Source of all values: a machine-learned model estimating the named method's output, not calculations or measurements. Some random noise has been added.

If ML-predicted HSE06 is used for a Zr interstitial neighboring a N interstitial (Zrᵢ–Nᵢ) in Ge, the resulting complex binding energy (neutral pair from neutral constituents, isolated defects minus complex) is about 2.7 eV.
For Sb on Si's site next to Se on Si's site in zinc-blende SiGe (F-43m, an ordered alloy), we find the ML-predicted HSE06 binding energy of the complex (energy released on pairing) for neutral defects to be about 0.6 eV.
Turning to a cluster of one S substituted next to a vacancy in elemental silicon (Si) after capturing interstitial niobium, the ML-predicted HSE06 attachment energy (one extra neutral interstitial joining a neutral cluster, positive if bound) amounts to 3.13 eV.
ML-predicted HSE06 puts the association energy (neutral pair from neutral constituents, positive if bound) for Ge on Si's site next to Sc on Si's site in diamond cubic Si (Fd-3m) at about 0.2 eV.
Entry for interstitial B next to interstitial Zr in diamond cubic Si (Fd-3m): ML-predicted HSE06 binding energy (positive if they attract) (between neutral defects) = 2.2 eV.
Going by ML-predicted HSE06, the binding energy (neutral defects, positive means attraction) for a pair made of a substitutional Sr impurity and a substitutional Hf impurity in Si-I should be about 2.5 eV.
In the case of a substitutional Be impurity at the Si site neighboring a substitutional Sc impurity at the Si site in zinc blende GeSi (ordered mixed crystal), the E_bind (neutral defects, energy cost of separating the pair) from ML-predicted HSE06 is about 0.5 eV.
The ML-predicted HSE06 value of the interstitial detachment energy (cost of moving the added interstitial far from the cluster, all species neutral) for interstitial zirconium held at a vacant site bordered by one Sn in substitutional positions in Ge is about 2.46 eV.
Next is the vacancy-dopant cluster GaV in Ge after capturing the N_i defect, where ML-predicted HSE06 puts the capture energy (drop in energy on adding one neutral interstitial to the neutral cluster) at 3.4 eV.
For the neutral-interstitial binding energy of diamond cubic Si (Fd-3m) containing one carbon atom in an interstitial position attached to a vacancy whose nearest neighbours include three P, ML-predicted HSE06 yields 2.19 eV.
Method: ML-predicted HSE06; property: E_bind for neutral defects (energy cost of separating the pair); structure: an interstitial Fe atom adjacent to substitutional Nb in diamond cubic Si (Fd-3m); value: about 2.0 eV.
